Machine-learning estimates for real and hypothetical materials (not first-principles results).

[ML-HSE06 + spin-orbit coupling] Ga0.4375Al0.5625Sb/Hg0.0625Cd0.9375S0.8125Se0.0625Te0.125 on In0.9375Ga0.0625As(110) (remark: this method failed a lab check): hole barrier from the first layer into the second = 1.42 eV
[ML-HSE06 + spin-orbit coupling] indium phosphide/AlSb0.875As0.125 on InP(001) (remark: this method failed a lab check): hole barrier from the first layer into the second = -0.82 eV
[ML-HSE06 + spin-orbit coupling] In0.3125Ga0.6875As0.75Sb0.25/InSb0.4375As0.5625 on ZnS(001) (remark: this method failed a lab check): hole barrier from the first layer into the second = -0.36 eV
[ML-HSE06 + spin-orbit coupling] aluminum arsenide/Ga0.625In0.375N on AlN(0001) (remark: this method failed a lab check): hole barrier from the first layer into the second = -0.06 eV
[ML-HSE06 + spin-orbit coupling] Cd0.5625Mg0.4375S/In0.5625Al0.0625Ga0.375P on GaP0.375Sb0.625(001) (remark: this method failed a lab check): hole barrier from the first layer into the second = -1.37 eV
[ML-HSE06 + spin-orbit coupling] In0.75Ga0.25As0.8125P0.1875/Hg0.375Mg0.625S0.8125Te0.1875 on In0.5Al0.5As(001) (remark: this method failed a lab check): hole barrier from the first layer into the second = 0.87 eV
[ML-HSE06 + spin-orbit coupling] CdTe0.375Se0.625/In0.125Ga0.875As0.25Sb0.75 on GaSb(110) (remark: this method failed a lab check): hole barrier from the first layer into the second = -0.89 eV
[ML-HSE06 + spin-orbit coupling] Ga0.5In0.5P/InSb0.1875As0.8125 on InAs(001) (remark: this method failed a lab check): hole barrier from the first layer into the second = -0.29 eV